CuNbO₄ (Imma, #74) by ML-r²SCAN => modulus of elasticity in shear 59 GPa
tetragonal ZrAl₃(001) on 2H delafossite AgAlO₂(112̄0) by ML-r2SCAN+rVV10 (remark: this method failed a lab check) => interfacial work of separation 2.46 J/m²
a-FeScTiTe (atomic ratio Fe:Sc:Ti:Te = 72:18:5:5) by ML-r²SCAN (remark: a learned potential made the glass) => energy of formation from the elements 0.00 eV/atom
amorphous Ta70La21Zn9 oxide by ML-r2SCAN with HSE06's shift (remark: a learned potential made the glass; this method failed a lab check) => estimated Eg (Tauc) 4.81 eV
BaGd₂Si₂S₈ (Cc, #9), gadolinium self-interstitial (Gdᵢ), in the growth environment that most promotes this defect by ML-r2SCAN+rVV10 with HSE06 band edges (remark: further charges may be stable) => formation energy with the Fermi level at midgap 2.44 eV
NiAg₃Pd₂W (P3m1, #156), (112̄0) face by ML-RPBE => Ead of N using RPBE -0.20 eV
Ti with Cl in solid solution (550 K) by ML-r²SCAN => ΔG_seg at grain boundaries -0.39 eV
Ta2N (P-31m) by ML-GGA-PBEsol => electrical resistivity at 300 K 26.0 uOhm cm